{"formula": "Sc4Sn2PdRu2Pt5", "sg": "P-6m2, No. 187", "xc": "ML-r2SCAN meta-GGA", "SOC-corrected formation energy [eV per atom]": -0.86}
{"formula": "BaRb2TaC2N2", "sg": "R-3m, No. 166", "xc": "ML-r2SCAN meta-GGA", "N(EF) [per eV per atom]": 0.298}